Estimated by a model fitted to DFT

estimated hybrid DFT (HSE06) predicts that a complex of a substitutional Re impurity at the Hf site and a substitutional Zn impurity at the Hf site (ReHf–ZnHf) in tetragonal HfSiO₄ (space group I4₁/amd) (remark: shallow levels aren't counted) has a transition level above valence band (-2/-3) of 5.88 eV.
ML-predicted hybrid DFT (HSE06) predicts that a complex of a substitutional Cd impurity at the Sc site and a substitutional Ta impurity at the Sc site (CdSc–TaSc) in cubic Sc₂O₃ has a binding energy (positive if they attract) (Cd_Sc(-1) + Ta_Sc(0) → Cd_Sc–Ta_Sc(-1)) of 0.17 eV.
surrogate hybrid DFT (HSE06) predicts that Ga on O's site next to Nb on Si's site in ZrSiO4 (space group I41/amd) has a binding energy (positive if they attract) (Ga_O(0) + Nb_Si(+1) → Ga_O–Nb_Si(+1)) of 1.05 eV.
ML-estimated hybrid DFT (HSE06) predicts that a complex of a substitutional Ga impurity at the O site and a substitutional S impurity at the O site (GaO–SO) in α-quartz SiO₂ (space group P3₂21) (remark: shallow levels aren't counted) has a transition level above valence band (+2/+1) of 1.88 eV.
ML-estimated hybrid DFT (HSE06) gives Fe on Ga's site next to interstitial H in zinc-blende GaP (space group F-43m) a binding energy (positive if they attract) (Fermi level at mid-gap) of 1.15 eV.
surrogate hybrid DFT (HSE06) gives a complex of a Te substitutional and an interstitial Mn atom (Te_Si–Mnᵢ) in Si a binding energy (positive if they attract) (Te_Si(+1) + Mn_i(+1) → Te_Si–Mn_i(+2)) of 0.26 eV.
ML-predicted hybrid DFT (HSE06) gives a complex of a substitutional Lu impurity at the In site and the In vacancy (LuIn–VIn) in bixbyite In₂O₃ (space group Ia3̄) (remark: shallow levels aren't counted) a transition level above valence band (+2/+1) of 0.55 eV.
surrogate hybrid DFT (HSE06) predicts that Ge on B's site next to interstitial N in h-BN (space group P63/mmc) has a binding energy (positive if they attract) (Ge_B(+1) + N_i(-1) → Ge_B–N_i(0)) of 2.05 eV.
ML-predicted hybrid DFT (HSE06) gives migration of the Ru interstitial in AlAs (2+ charge state) a migration barrier of 1.68 eV.
ML-estimated hybrid DFT (HSE06) gives a complex of the Ga vacancy and an interstitial vanadium atom in β-Ga₂O₃ (space group C2/m) a binding energy (positive if they attract) (v_Ga(-1) + vanadium_i(+3) → v_Ga–vanadium_i(+2)) of 4.22 eV.
estimated hybrid DFT (HSE06) predicts that La on W's site next to interstitial C in 2H-WS2 (space group P63/mmc) has a binding energy (positive if they attract) (La_W(-1) + C_i(0) → La_W–C_i(-1)) of 1.38 eV.
surrogate DFT (r2SCAN) gives S migration by the vacancy mechanism in Y2O3 (space group Ia-3) (bixbyite, on O's site, paired with a vacancy of O, charge -2) a migration barrier of 3.16 eV.
ML-estimated hybrid DFT (HSE06) gives interstitial C next to interstitial Li in CaF2 (space group Fm-3m) a binding energy (positive if they attract) (C_i(+2) + Li_i(+1) → C_i–Li_i(+3)) of -0.56 eV.
ML-hybrid DFT (HSE06) gives a complex of a substitutional Mo impurity at the Sn site and an interstitial Be atom (Mo_Sn–Beᵢ) in cassiterite (SnO₂) (remark: shallow levels aren't counted) a transition level above valence band (+4/+3) of 1.33 eV.
estimated hybrid DFT (HSE06) gives a complex of a substitutional As impurity at the N site and a substitutional Si impurity at the Al site (AsN–SiAl) in AlN (remark: shallow levels aren't counted) a transition level below conduction band (+1/-1) of 0.53 eV.
ML-hybrid DFT (HSE06) gives a complex of the B vacancy and an interstitial Na atom (V_B–Naᵢ) in cubic BAs (space group F4̄3m) a binding energy (positive if they attract) (v_B(-3) + Na_i(+1) → v_B–Na_i(-2)) of 2.69 eV.
ML-predicted DFT (r2SCAN) predicts that migration of the Se interstitial in rhombohedral Al₂O₃ (space group R3̄c) (corundum, 2+ charge state) has a migration barrier of 2.49 eV.
surrogate hybrid DFT (HSE06) gives interstitial H next to interstitial K in zinc-blende ZnSe (space group F-43m) a binding energy (positive if they attract) (Fermi level at the valence band's top) of -0.22 eV.
surrogate hybrid DFT (HSE06) gives a complex of a substitutional C impurity at the O site and a substitutional F impurity at the O site (CO–FO) in rutile TiO₂ (space group P4₂/mnm) (remark: shallow levels aren't counted) a transition level above valence band (+5/-1) of 2.57 eV.
surrogate hybrid DFT (HSE06) gives migration of the Ru interstitial in GaN (1+ charge state) a migration barrier of 1.33 eV.
ML-predicted hybrid DFT (HSE06) gives S on C's site next to Y on C's site in 4H-SiC (space group P63mc) a binding energy (positive if they attract) (S_C(+2) + Y_C(-1) → S_C–Y_C(+1)) of 1.03 eV.
surrogate hybrid DFT (HSE06) predicts that a complex of a substitutional F impurity at the Te site and a substitutional Y impurity at the Cd site (FTe–YCd) in CdTe has a binding energy (positive if they attract) (F_Te(-1) + Y_Cd(+1) → F_Te–Y_Cd(0)) of 0.88 eV.
ML-predicted hybrid DFT (HSE06) predicts that a complex of an As substitutional and an interstitial Li atom (As_C–Liᵢ) in cubic diamond (C) has a binding energy (positive if they attract) (As_C(+1) + Li_i(0) → As_C–Li_i(+1)) of 1.02 eV.
surrogate hybrid DFT (HSE06) gives a complex of a substitutional Ag impurity at the Ga site and an interstitial H atom (Ag_Ga–Hᵢ) in GaAs (remark: shallow levels aren't counted) a transition level above valence band (0/-1) of 0.2 eV.
surrogate hybrid DFT (HSE06) predicts that a complex of a substitutional Hf impurity at the Si site and a substitutional Lu impurity at the Si site (HfSi–LuSi) in β-Si₃N₄ has a binding energy (positive if they attract) (Hf_Si(0) + Lu_Si(-1) → Hf_Si–Lu_Si(-1)) of 0.03 eV.
ML-estimated hybrid DFT (HSE06) predicts that a complex of a substitutional Be impurity at the Mg site and a substitutional In impurity at the Mg site (BeMg–InMg) in MgO (remark: shallow levels aren't counted) has a transition level above valence band (+2/+1) of 0.02 eV.
ML-predicted hybrid DFT (HSE06) gives a complex of a substitutional Cd impurity at the Ga site and a substitutional Si impurity at the Ga site (CdGa–SiGa) in monoclinic InGaZnO₄ (space group P2/m) (modeled as an ordered alloy) a binding energy (positive if they attract) (Cd_Ga(0) + Si_Ga(+1) → Cd_Ga–Si_Ga(+1)) of 0.32 eV.
surrogate DFT (r2SCAN) gives Cu migration by the interstitial mechanism in YF3 (space group Pnma) (orthorhombic, charge +2) a migration barrier of 1.57 eV.
surrogate hybrid DFT (HSE06) gives Hf on Ge's site next to interstitial Cu in α-quartz GeO2 (space group P3121) a binding energy (positive if they attract) (Hf_Ge(0) + Cu_i(+2) → Hf_Ge–Cu_i(+2)) of 0.34 eV.
ML-predicted hybrid DFT (HSE06) predicts that I migration by the vacancy mechanism in HfO2 (space group P21/c) (monoclinic, on O's site, paired with a vacancy of O, charge +3) has a migration barrier of 2.67 eV.
ML-hybrid DFT (HSE06) predicts that a complex of a substitutional Sb impurity at the Zr site and a substitutional W impurity at the Zr site (SbZr–WZr) in monoclinic ZrO₂ (space group P2₁/c) has a binding energy (positive if they attract) (Fermi level at mid-gap) of -0.1 eV.
ML-predicted hybrid DFT (HSE06) predicts that a complex of a substitutional Ca impurity at the Zr site and a substitutional La impurity at the Hf site (CaZr–LaHf) in monoclinic HfZrO₄ (space group Pc) (modeled as an ordered alloy) has a binding energy (positive if they attract) (Ca_Zr(0) + La_Hf(+2) → Ca_Zr–La_Hf(+2)) of 0.69 eV.